# Approximate values from a learned model for known or invented materials

We ran ML-DFT (r2SCAN) on IrPdAuFe (#47) and found that its estimated band gap with spin-orbit coupling is 0.00 eV.
When BiZnSb (#12) is calculated with ML-r²SCAN+rVV10, the estimated band gap with spin-orbit coupling is 0.00 eV.